Throughout this document, values are a machine-learned model's estimates of what the named functional would produce, not calculations or measurements. Some random noise has been added.

In the case of VGe2 on Si(111) with a single As atom replacing Si at the interface (remark: an idealized interface), the energy of segregation (dopant at the optimal interface site minus dopant in the semiconductor) from ML-predicted r2SCAN is about -1.39 eV.
With the ML-predicted HSE06 functional, the association energy (energy released on pairing, with all species neutral) for a single Ag interstitial as a nearest neighbour of the Au interstitial in Ge (Fd-3m) works out to 1.4 eV.
For the defect binding energy (pair and separate parts all uncharged, positive means bound) of the first-neighbour pair formed by a single Te atom replacing O and a single Ti atom replacing Si in zircon, ZrSiO4, ML-predicted HSE06 yields about 1.26 eV.
The ML-predicted r2SCAN+rVV10 value of the relaxed separation work for the interface between Au(001) and anti-CdI2-type Nb2C(01-12) containing 0.93 ML of Al (remark: this method has passed no lab check, and failed one on pairs that react) is about 3.9 J/m².
The ML-predicted HSE06 prediction for the neutral-state binding energy of substitutional Na on the Mo site and a single S interstitial in adjacent positions in the MoS2 (P63/mmc) lattice is about 1.4 eV.
